Estimated by a model fitted to DFT

compound & system & theory & association energy for Be_i(0) + N_i(-1) → Be_i–N_i(-1) [eV] \\
\hline
4H-SiC & interstitial Be immediately neighbouring interstitial N & ML-estimated HSE06 & 1.54 \\